Neural-network predictions for known or invented materials

compound	symmetry	theory	shear modulus [GPa]
orthorhombic AlInO5Sr2	Pnma	ML-r2SCAN	55